{"compound": "hexagonal GaMnY₃Te₇", "space_group": "P6₃, No. 173", "system": "(10-10) facet, from the bulk band edges", "method": "ML-HSE06", "ionization energy [eV]": 5.3}
{"compound": "Cu₂SiSe₃(010) (Cc)/BeSe(100) (F-43m) heterojunction, fit 2", "method": "ML-r2SCAN+rVV10 with HSE06 band edges", "valence offset (film less substrate) [eV]": 0.9}
{"compound": "cubic wolfram", "space_group": "Im-3m, No. 229", "system": "dilute Ga dopant", "method": "ML-r2SCAN", "heat of solution from its element [eV]": 0.7}
{"compound": "triclinic ZrRa₃Ba₉Po₃O₂₀", "space_group": "P1, No. 1", "method": "ML-r2SCAN", "predicted band gap [eV]": 2.5}
{"compound": "Y₀.₅Bi₀.₅GaO₃/SrSnO₃ heterojunction (substrate: SrZr₀.₂₅Hf₀.₇₅O₃(001))", "method": "an ML model of a dielectric-dependent hybrid + SOC", "remark": "this method failed a lab check", "electron barrier from the first layer into the second [eV]": -1.3}
{"compound": "Al–Si–O–N glass (19.2 at.% Al, 19.2 at.% Si, 50.5 at.% O and 11.1 at.% N)", "method": "ML-r2SCAN", "remark": "a learned potential made the glass", "static dielectric constant": 6.9}
{"compound": "a-SiO₂/a-HfO₂ interface with Tl–Ga oxide interlayer (cation ratio 75:25)", "method": "ML-r2SCAN", "remark": "a learned potential made the glass; this method failed a lab check; the HfO2 is largely crystalline", "threshold shift [V]": -1.04}
{"compound": "monoclinic InBiTe₃", "space_group": "P2₁/m, No. 11", "method": "ML-r2SCAN+rVV10", "electron effective mass [electron masses]": 0.27}
{"compound": "orthorhombic CoCaC₂", "space_group": "Amm2, No. 38", "method": "ML-r2SCAN", "phonon-limited resistivity at 300 K [μΩ cm]": 78}
{"compound": "NbNi3 on GaAs(110)", "method": "ML-r2SCAN with HSE06 band edges", "remark": "this method failed a lab check", "electron barrier [eV]": 0.6}
{"compound": "B–Si–Al–O glass (16.4 at.% B, 13.1 at.% Si, 7.9 at.% Al and 62.6 at.% O)", "method": "ML-r2SCAN+rVV10", "remark": "a learned potential made the glass", "density [g/cm³]": 2.1}
{"compound": "orthorhombic C₂H₅AlO", "space_group": "Pmm2, No. 25", "method": "ML-r2SCAN+rVV10", "electron effective mass [electron masses]": 0.8}
{"compound": "Na₀.₅Ag₀.₅Ta₀.₅Nb₀.₅O₃/LaAlO₃ heterojunction (substrate: CaZr₀.₅Ge₀.₅O₃(001))", "method": "an ML model of a dielectric-dependent hybrid + SOC", "remark": "this method failed a lab check", "hole barrier from the first layer into the second [eV]": 0.7}
{"compound": "orthorhombic OsK₂Br₂F₄", "space_group": "Fmmm, No. 69", "method": "ML-HSE06", "predicted band gap [eV]": 2.1}
{"compound": "monoclinic Fe₄CaO₅", "space_group": "C2/m, No. 12", "system": "(1 0 -2) facet", "method": "ML-r2SCAN+U", "ionization energy [eV]": 3.3}
{"compound": "Sr8Pt8PoTi7O48", "space_group": "P312", "method": "ML-r2SCANh", "predicted band gap [eV]": 1.0}
{"compound": "KScTe2", "space_group": "R-3m", "method": "ML-r2SCAN and r2SCAN+rVV10", "electronic permittivity": 7.0}
{"compound": "monoclinic SnAg₃V₁₇S₂₈", "space_group": "C2/m, No. 12", "method": "ML-r2SCAN", "formation energy [eV per atom]": -1.1}
{"compound": "amorphous As54Ti46 oxynitride with 40% N", "method": "an ML model of a learned potential", "density [g/cm³]": 4.4}
{"compound": "orthorhombic Be₂MgS₃", "space_group": "Cmc2₁, No. 36", "system": "(0 1 0) facet", "method": "ML-RPBE", "adsorption energy of O by RPBE [eV]": 1.3}
{"compound": "hexagonal PbCuYb", "space_group": "P6₃/mmc, No. 194", "method": "ML-r2SCAN", "shear modulus [GPa]": 30}
{"compound": "trigonal CuGa₂Zn₂SrBa₃", "space_group": "P3m1, No. 156", "method": "ML-r2SCAN+rVV10", "formation energy [eV per atom]": -0.3}
{"compound": "stack of two AlS monolayers", "method": "ML-r2SCAN+rVV10", "remark": "this method failed a lab check", "work of separation [J/m²]": 0.23}
{"compound": "La₀.₅Y₀.₅ScO₃/CaZr₀.₇₅Ti₀.₂₅O₃ heterojunction (substrate: KTaO₃(001))", "method": "an ML model of a dielectric-dependent hybrid + SOC", "remark": "this method failed a lab check", "hole barrier from the first layer into the second [eV]": 0.3}